Approximate values from a learned model for real and hypothetical materials (not simulated directly)

* AlN(101̄0)–AuPb₂ interface: ML-r2SCAN with HSE06 band edges (remark: this method failed a lab check) electron barrier 2.9 eV
* tetragonal Zr₅CoRu₄ in No. 123: ML-r²SCAN shear modulus 85 GPa
* cubic MnGa(110) surface in No. 221: ML-r2SCAN+rVV10 surface energy 1.4 J/m2
* β-Ga₂O₃(010)–V₃B₂ interface: ML-r2SCAN with HSE06 band edges (remark: this method failed a lab check) electron barrier 0.3 eV
* NiGa2O4 in Imma: ML-r2SCAN+U and HSE06 static permittivity 10
* CaFeS2 in P-4m2: ML-r2SCAN+U+rVV10 and HSE06 static permittivity 11
* triclinic C₁₂H₁₂HgI₂N₂(010) surface in No. 2, from the bulk band edges: ML-r²SCAN ionization energy 5.8 eV
* rhombohedral ZrNbIrRu₄Pt(101̄4) surface in No. 166: ML-r²SCAN surface energy 2.6 J/m2